Task: estimate the ML-r²SCAN result for CaIn2Ni4Y2 (space group C2/m, no. 12).
Answer: formation enthalpy -0.38 eV/atom

Q: What does ML-HSEsol give for Cd7Hg16Mg8S32Zn (space group I-42m, no. 121)?
A: The formation enthalpy is -0.71 eV/atom.